| Crystal | Symmetry | System | Theory | Remark | (0/−1) acceptor level above the valence band [eV] |
|---|---|---|---|---|---|
| ordered ZnSnAs1.5P0.5 | C2 | tin-site iron | ML-r2SCAN+rVV10 with HSE06 band edges | further charges may be stable | 0.19 |
| MoTe2 | P-6m2 | molybdenum-site niobium | ML-DD-RSH-CAM | further charges may be stable | 0.20 |
| SrCN2 | R-3m | nitrogen-site silicon | ML-r2SCAN with HSE06 band edges | further charges may be stable | 2.60 |
| pyrite-type SiN2 | - | nitrogen-site carbon | ML-r2SCAN with HSE06 band edges | further charges may be stable | 1.13 |
| Ga2TeS4 | I4/m | sulfur-site nitrogen | ML-HSE06 hybrid DFT | further charges may be stable | 0.53 |
| ZnSiAsP | I212121 | zinc-site lithium | ML-DD-RSH-CAM | further charges may be stable | 0.02 |
| ScSbS3 | R3m | antisite antimony on the sulfur sublattice | ML-r2SCAN+rVV10 with HSE06 band edges | further charges may be stable | 0.24 |
| TlAlSeS | Cc | aluminum-site silver | ML-r2SCAN with HSE06 band edges | further charges may be stable | 0.66 |
| RbZnP3O9 | P-6c2 | Zn on Rb's site | ML-r2SCAN with HSE06 band edges | further charges may be stable | 4.86 |
| C20H16Cl2O4 | P-1 | oxygen-site nitrogen | ML-HSE06 hybrid DFT | further charges may be stable | 2.41 |
| SrAgRhF6 | P312 | rhodium-site nickel | ML-HSE06 hybrid DFT | further charges may be stable | 1.18 |
| Y3ScO6 | R-3 | interstitial O | ML-r2SCAN with HSE06 band edges | further charges may be stable | 2.34 |